Throughout this document, values are a machine-learned model's estimates of what the named functional would produce, not calculations or measurements. Some random noise has been added.

We consider the gold–niobium complex (Au_Ge–Nb_Si) in zinc-blende Si0.5Ge0.5 (an ordered alloy), for which the ML-estimated HSE pair binding energy (neutral defects, isolated defects minus complex) is about 1.6 eV.
For a vacancy decorated with one Zn on adjacent substitutional sites in diamond-cubic Ge (Fd-3m) after capturing an interstitial Au atom, the incremental binding energy (separate cluster and interstitial minus the combined complex, all neutral) at the ML-estimated HSE level of theory is 4.9 eV.
For the Hf_Ge-O_Ge associate in diamond-cubic Ge (Fd-3m), the E_b (energy cost of separating the pair) for neutral defects at the ML-estimated HSE level of theory is about 3.5 eV.
When a nearest-neighbor Cu(Si)–Fᵢ pair in zinc-blende SiGe (ordered alloy structure) is treated with ML-estimated HSE, the binding energy (positive if they attract) (between neutral defects) is 0.65 eV.
The short answer is that the ML-estimated HSE binding energy E_b for neutral pair from neutral constituents (positive means attraction) for lithium at an interstitial site next to selenium at a substitutional site in diamond cubic Si (Fd3̄m) is -0.1 eV.
We report the ML-estimated HSE binding energy (positive if they attract) (between neutral defects) for the iron interstitial adjacent to substitutional hydrogen in diamond cubic Si as 2.5 eV.
ML-estimated HSE puts the stepwise interstitial binding energy for the defect in diamond-cubic Ge (Fd3̄m) made by adding the F interstitial to the BiV cluster (remark: all defects neutral) at 1.5 eV.
For one Ag atom in an interstitial position trapped by a vacancy whose nearest neighbours include one Zn in Si (remark: all defects neutral), ML-estimated HSE gives the interstitial trapping energy as 4.09 eV.
